Machine-learning estimates for known or invented materials:

Task: estimate the ML-DFT-HSE06 result for Na$_2$Pb$_2$Pd$_2$O$_7$ [P-3].
Answer: estimated E$_g$^dir (with SOC) 2.67 eV

Q: What does ML-DFT-HSE06 give for Sn$_3$Bi$_3$I$_{13}$Br$_2$ [P1]?
A: The estimated E$_g$^dir (with SOC) is 1.69 eV.

Q: What does ML-DFT-HSE06 give for LiLaHgF$_6$ [P-31c]?
A: The estimated E$_g$^dir (with SOC) is 5.46 eV.

Task: estimate the ML-r2SCAN+rVV10 result for ordered PbI$_{0.75}$Br$_{1.25}$ [C2/m].
Answer: estimated E$_g$^dir (with SOC) 2.11 eV

Task: estimate the ML-DFT-HSE06 result for Sn2Ge3PI [Fdd2].
Answer: estimated E$_g$^dir (with SOC) 0.69 eV

Q: What does ML-r2SCAN+rVV10 give for K$_4$Ce$_3$PuS$_8$ [R-3m]?
A: The estimated E$_g$^dir (with SOC) is 0.44 eV.

Task: estimate the ML-DFT-HSE06 result for AuSr2N [R3m, #160].
Answer: estimated E$_g$^dir (with SOC) 1.17 eV

Task: estimate the ML-DFT-HSE06 result for Au2PtBr8 [C2/m].
Answer: estimated E$_g$^dir (with SOC) 1.50 eV

Q: What does ML-DFT-HSE06 give for MgThS$_3$ [Cmcm]?
A: The estimated E$_g$^dir (with SOC) is 2.38 eV.

Q: What does ML-DFT-HSE06 give for RbAgLaCl5 [C2/c]?
A: The estimated E$_g$^dir (with SOC) is 5.07 eV.

Q: What does ML-DFT-HSE06 give for ordered K$_{0.5}$Na$_{1.5}$Te [C2/m]?
A: The estimated E$_g$^dir (with SOC) is 2.60 eV.

Q: What does ML-DFT-r2SCAN give for RbIF8 [I213]?
A: The estimated E$_g$^dir (with SOC) is 3.15 eV.

Q: What does ML-r2SCAN+rVV10 give for Rb2(SeH)I [P21/m]?
A: The estimated E$_g$^dir (with SOC) is 3.44 eV.

Task: estimate the ML-DFT-r2SCAN result for UMgSr2O6 [P-1, #2].
Answer: estimated E$_g$^dir (with SOC) 1.91 eV

Q: What does ML-r2SCAN+rVV10 give for Sr$_8$Li$_{14}$Si$_8$S$_{31}$ [I4cm]?
A: The estimated E$_g$^dir (with SOC) is 3.22 eV.

Q: What does ML-DFT-r2SCAN give for Ho4GaSbS9 [Aea2] (remark: 4f levels left out)?
A: The estimated E$_g$^dir (with SOC) is 2.57 eV.

Task: estimate the ML-DFT-HSE06 result for K$_2$Al$_2$Sb$_2$O$_7$ [P-3m1].
Answer: estimated E$_g$^dir (with SOC) 4.80 eV

Task: estimate the ML-r2SCAN+rVV10 result for Cs$_6$Au$_2$I$_3$Br [C2/m].
Answer: estimated E$_g$^dir (with SOC) 3.44 eV

Task: estimate the ML-DFT-HSE06 result for MgCdMnTe$_3$ [P3m1].
Answer: estimated E$_g$^dir (with SOC) 2.32 eV

Task: estimate the ML-DFT-HSE06 result for RbBiSe2 [P4/mbm].
Answer: estimated E$_g$^dir (with SOC) 1.01 eV

Task: estimate the ML-r2SCAN+rVV10 result for Sr$_4$GeSe$_5$ [I4].
Answer: estimated E$_g$^dir (with SOC) 2.60 eV

Task: estimate the ML-DFT-HSE06 result for C$_{22}$H$_{40}$N$_2$O$_4$ [P-1].
Answer: estimated E$_g$^dir (with SOC) 5.01 eV

Task: estimate the ML-GW (G₀W₀@r2SCAN) result for radium fluoride [Pnma].
Answer: estimated E$_g$^dir (with SOC) 8.89 eV

Task: estimate the ML-DFT-r2SCAN result for KLiLaTaO$_5$ [P4/nmm].
Answer: estimated E$_g$^dir (with SOC) 4.03 eV

Q: What does ML-DFT-r2SCAN give for Pb$_5$Hf$_3$Ti$_2$O$_{15}$ [Cmm2]?
A: The estimated E$_g$^dir (with SOC) is 2.80 eV.

Task: estimate the ML-r2SCAN+rVV10 result for Ho2Se3 [P-1] (remark: 4f levels left out).
Answer: estimated E$_g$^dir (with SOC) 1.93 eV

Task: estimate the ML-GW (G₀W₀@r2SCAN) result for BaSiN$_2$ [P2$_1$/c].
Answer: estimated E$_g$^dir (with SOC) 4.57 eV

Q: What does ML-r2SCAN+rVV10 give for Cs2KGaSb2 [Ibam]?
A: The estimated E$_g$^dir (with SOC) is 1.05 eV.

Q: What does ML-DFT-HSE06 give for Ca$_6$ZrO$_8$ [Fm-3m]?
A: The estimated E$_g$^dir (with SOC) is 5.84 eV.

Q: What does ML-DFT-HSE06 give for C$_{12}$H$_{11}$Cl$_2$HgSbO$_3$ [P-1]?
A: The estimated E$_g$^dir (with SOC) is 3.67 eV.

Task: estimate the ML-DFT-r2SCAN result for Rb$_3$K$_3$CaF$_8$ [R-3m].
Answer: estimated E$_g$^dir (with SOC) 6.42 eV

Q: What does ML-DFT-r2SCAN give for Rb$_2$InWO$_4$(PO$_4$) [Ibca]?
A: The estimated E$_g$^dir (with SOC) is 4.80 eV.